Rough figures, taken from calculations and perturbed at random.

Approximate r2SCAN with HSE06 band edges | a TiAl/Ge(100) stack (remark: this method failed its lab check) | p-SBH | 0.25 eV
The short answer is that the approximate r2SCAN with HSE06 band edges p-SBH for a Ni<sub>2</sub>Si/Si(110) stack, with In segregated at the interface (remark: this method failed its lab check) is 0.4 eV.
Next is a Pt/InAs(110) stack (remark: this method failed a lab check: a barrier's change between two contacts on one III–V crystal; this method failed a lab check: a barrier's change between two nitrides or other such compounds on Si or Ge), where approximate r2SCAN with HSE06 band edges puts the p-SBH at 0.9 eV.
Modelling a Ta<sub>2</sub>AlC/CdTe(110) stack (remark: this method failed its lab check) with approximate r2SCAN with HSE06 band edges, one finds that the p-SBH is 1.6 eV.
Turning to a MnAl(201)/Ta<sub>3</sub>N<sub>5</sub>(001) stack (remark: this method failed a lab check: a barrier's change between two metals on one substrate), the approximate r2SCAN+rVV10 with HSE06 band edges p-SBH amounts to about 2.21 eV.
The approximate r2SCAN with hybrid band edges data give the valence band offset of GaN with respect to Si<sub>0.8</sub>Ga<sub>0.2</sub>O<sub>1.9</sub> for amorphous Si0.8Ga0.2O1.9 on GaN (remark: a learned potential made the glass) as about 2.14 eV.
The approximate r2SCAN with HSE06 band edges prediction for the p-SBH of a NiSi/β-Ga<sub>2</sub>O<sub>3</sub>(001) stack (remark: this method failed its lab check) is about 4.03 eV.
Density functional theory with approximate r2SCAN+rVV10 with HSE06 band edges puts the p-SBH for P63/mmc Dy(0001) on P-1 In4Sn3O12(01-1) (remark: this method failed a lab check: a barrier's change between two metals on one substrate; 4f levels left out) at about 3.09 eV.
The p-SBH for a CoSi/Si(110) stack, with As segregated at the interface (remark: this method failed its lab check), according to approximate r2SCAN with HSE06 band edges, is about 0.5 eV.
